Estimated by a model fitted to DFT

Fd-3m YIr2(100)/Cmc2_1 Ge2ON2(110) was studied in surrogate r²SCAN+rVV10 (remark: this method failed a lab check: work of separation), where its work of separation (WoS) equals 3.75 J m⁻². P21/m HfTe3(001) on Cmcm Zr3AlN(001) was studied in surrogate r²SCAN+rVV10, where its work of separation (WoS) equals 1.99 J m⁻².